Machine-learning estimates for materials that may not exist:

[ML-r2SCAN with HSE06 band edges] Na3BN2 (P2_1/c, no. 14), boron on the nitrogen site (remark: further charges may be stable): transition level ε(0/+1) measured from the VBM = 0.62 eV
[ML-r2SCAN] ZrTiO4 (P3221), V on Ti's site (remark: further charges may be stable): transition level ε(0/+1) measured from the VBM = 3.01 eV